Estimates, from a fitted model

# ML-estimated bulk modulus K [GPa]; ML-estimated volume per atom [Å³]
Zn2CH2O5, 65 9.90
LuCoN2, 190 11.53
CaYb2B3As3O16, 110 11.89
YbNi2Bi2 intermetallic, 76 20.8
TlFeS3, 29 22.5
Ta2O3 (Pnma), 190 12.08
H2CoSeO5, 47 10.68
GdAlGa4 intermetallic, 76 19.11
Gd3Hg2Bi3S11 (gadolinium mercury bismuth sulfide), 53 23.7
BiO4 (bismuth oxide), 41 14.59
Hf2Sc3 intermetallic, 70 23.6
SnIr2Os, 290 15.35
Sm5RuPb3 intermetallic, 65 27.6
Cr3O2, 170 10.56
Y0.99Lu0.01 intermetallic, 41 33.4
Ca2LaReO6 (calcium lanthanum rhenium oxide), 130 13.30
vanadium pentabromide (VBr5), 10 30.9
NaNb(TiO3)2, 160 11.15
Ba2NiSeO6, 90 13.76
NdCo5Si5 (neodymium cobalt silicide), 170 13.19
Mg3Sb1.99S0.01, 38 26.2
SrSe0.85S0.15, 48 29.8
Si0.96C0.04, 100 19.18
LuCoAs (lutetium cobalt arsenide), 120 16.68
Ni0.8Mn0.2O (nickel manganese oxide), 180 9.50
LaTi4P12, 120 16.10
TbTeTaO6, 110 13.72
RbFe2P2 (rubidium iron phosphide), 49 19.79
Sr2Mn2Bi2O (strontium manganese bismuth oxide), 47 25.9
BaAs2O6, 90 13.83
Ce4CoCd, 41 27.4
SrMg6 intermetallic, 32 27.3